Approximate values from a learned model.

formula & symmetry & system & functional & remark & result \\
\hline
Ta$_2$ZnCo$_4$Mo & #87 & - & ML-DFT (r2SCAN) & - & predicted band-gap energy 0.00 eV \\
LaScO$_3$ & #62 & interstitial Sc ($\mathrm{Sc_{i}}$) & ML-r2SCAN with HSE06 band edges & further charges may be stable & (+1/0) thermodynamic transition level above the valence band edge 5.11 eV \\
CsLi$_2$(BH$_4$)$_3$ & #216 & - & ML-hybrid DFT (HSE06) & - & electronic dielectric constant 2.39 \\
Ga$_4$Hf$_3$O$_{12}$ & #2 & Ta atom occupying a Hf lattice site ($\mathrm{Ta_{Hf}}$) & ML-DD-RSH-CAM & further charges may be stable & (+1/0) thermodynamic transition level above the valence band edge 5.83 eV \\